# Approximate values from a learned model for real and hypothetical materials

Q: What does ML-r2SCAN give for amorphous Ge69Ti31 oxynitride with 28% N (remark: a learned potential made the glass)?
A: The formation energy is -1.9 eV per atom.

Task: estimate the ML-r2SCAN result for In3 Mg2 Rh1 in Pmma.
Answer: ΔEf -0.3 eV per atom

Q: What does ML-r2SCAN+rVV10 give for Bi2 S2 Te1 in R-3m?
A: The isotopically pure average lattice thermal conductivity at 300 K (r2SCAN, BTE) is 1.8 W/(m K).

Q: What does ML-r2SCAN+rVV10 give for amorphous zirconium niobium titanium oxide (Zr0.5Nb0.36Ti0.14O2.18) (remark: a learned potential made the glass)?
A: The Young modulus is 112 GPa.